| crystal | space group | system | method | remark | result |
|---|---|---|---|---|---|
| MnZnSi5AsP6 | P3 | Si on Zn's site | ML-r²SCAN with HSE06 band edges | further charges may be stable | transition level ε(0/+1) measured from the VBM 0.84 eV |
| Mo(100) (Im$\bar{3}$m)/ZnO(0001)A (P6$_{3}$mc) interface | - | - | ML-r²SCAN+rVV10 | this method failed a lab check | separation work 3.34 J/m² |
| amorphous Hf66Ta14Al15Si5 oxynitride with 20% N | - | - | ML-DFT (r2SCAN) | a learned potential made the glass | static dielectric constant 19.0 |
| AgBS$_{2}$ | #122 | (101) surface plane | ML-DFT (r2SCAN) | - | IP 5.55 eV |
| Hf3Tl4ZnCu12S12 | R3m | carriers: electrons | ML-HSE06 with spin-orbit coupling where it matters, over all directions | - | average electron effective mass 0.66 m0 |
| Cd(0001) bonded to MgSiN$_{2}$(010) | - | - | ML-r²SCAN+rVV10 | this method failed a lab check | ideal work of separation (W$_{sep}$) 0.79 J/m² |
| ZnBi$_{2}$O$_{4}$ | #15 | Zn interstitial ($\mathrm{Zn_{i}}$), in the growth environment that most promotes this defect | ML-r²SCAN with HSE06 band edges | further charges may be stable | formation energy (E$_{F}$ = E$_{g}$/2) 1.27 eV |
| Au host with Ti solute at T = 550 K | - | - | ML-DFT (r2SCAN) | - | Gibbs energy of GB segregation -0.14 eV |
| Ga$_{7}$ScO$_{12}$ | #2 | (110) surface plane | ML-DFT (r2SCAN) | - | IP 7.12 eV |
| a-SiNbYLaO$_{x}$ (Si:Nb:Y:La = 48:21:21:10) | - | - | ML-r²SCAN with HSE06's shift | a learned potential made the glass; this method failed a lab check | estimated Tauc optical gap 4.75 eV |
| La$_{4}$Ag$_{4}$Bi$_{2}$C$_{5}$Se$_{2}$ | #8 | (001) surface plane | ML-r²SCAN+D4 | - | E$_{vac}$ − E$_{F}$ 4.23 eV |
| Yb$_{3}$Si$_{5}$ in contact with AlGaSb$_{2}$(001) | - | - | ML-DFT (r2SCAN) | - | interface energy per unit area 0.43 J/m² |
| Hg$_{0.25}$Zn$_{0.5625}$Cd$_{0.1875}$Se$_{0.4375}$Te$_{0.5625}$/AlP heterostructure on AlSb(110) | - | - | ML-HSE06 + SOC | this method failed a lab check | ΔE$_{c}$ (AlP relative to Hg$_{0.25}$Zn$_{0.5625}$Cd$_{0.1875}$Se$_{0.4375}$Te$_{0.5625}$) -0.04 eV |
| CoSnWO$_{6}$ | #163 | - | ML-r²SCAN+U | - | effective mass of a hole (m*$_{h}$) 5.9 m0 |
| amorphous Hf57Y35Fe8 oxide | - | - | ML-r²SCAN with HSE06's shift | a learned potential made the glass; this method failed a lab check | estimated Tauc optical gap 4.70 eV |
| RhSbSe | #198 | Br dopant on a Se site (BrSe) | ML-hybrid DFT (HSE06) | further charges may be stable | transition level ε(0/+1) measured from the VBM 1.14 eV |